Surrogate-model predictions

α-quartz SiO2, F_i-N_i pair / ML-predicted HSE06 (remark: shallow levels aren't counted) / energy of the +1/0 transition above the valence band top 1.96 eV
β-Ga2O3, Ca substituting for Ga next to an O vacancy / estimated HSE06 (remark: shallow levels aren't counted) / +1/-1 level relative to the VBM 3.27 eV
cuprite (Cu2O), As substituting for Cu and the B_Cu substitutional defect side by side / estimated HSE06 (remark: shallow levels aren't counted) / ε(+2/+1) above the valence band maximum 0.85 eV
HfZrO4 [Pc], Be on Zr's site next to Ta on Zr's site, an ordered alloy / ML-predicted HSE06 (remark: shallow levels aren't counted) / (-1/-2) level measured from the valence band maximum 5.1 eV